Values estimated by a neural network for materials that may not exist.

## AlBaF5 (C2/c, #15), temp. 300 K
ML-r2SCAN results
phonon thermal diffusivity: 0.8 mm²/s

## Be6Cu10O19Se (P21/m, #11), temp. 300 K
ML-r2SCAN+rVV10 results
phonon thermal diffusivity: 3.1 mm²/s

## InK3Te3 (C2/m, #12), temp. 300 K
ML-r2SCAN+rVV10 results
phonon thermal diffusivity: 0.4 mm²/s

## Bi2ClLaO4 (P4/mmm, #123), temp. 300 K
ML-r2SCAN results
phonon thermal diffusivity: 2.6 mm²/s

## Ti2GeSe2S4O18 (Cc), at 300 K
ML-r2SCAN results
phonon thermal diffusivity: 0.6 mm²/s

## Au2GeO4Se (Pbcm, #57), temp. 300 K
ML-r2SCAN results
phonon thermal diffusivity: 2.4 mm²/s

## GdYZnCuSb2O2 (P-4m2), at 300 K
ML-r2SCAN results
phonon thermal diffusivity: 1.3 mm²/s

## BaCdO2 (Pnma), at 300 K
ML-r2SCAN results
phonon thermal diffusivity: 1.6 mm²/s

## GaGdTe4 (P4/nbm, #125), temp. 300 K
ML-r2SCAN+rVV10 results
phonon thermal diffusivity: 1.3 mm²/s

## Al2MnSeTe3 (P1, #1), temp. 300 K
ML-r2SCAN results
phonon thermal diffusivity: 4 mm²/s

## ZnCrO4 (C2/c), at 300 K
ML-r2SCAN results
phonon thermal diffusivity: 1.0 mm²/s

## AgO12Pu3Rb4 (I4/m, #87), temp. 300 K
ML-r2SCAN+U results
phonon thermal diffusivity: 0.8 mm²/s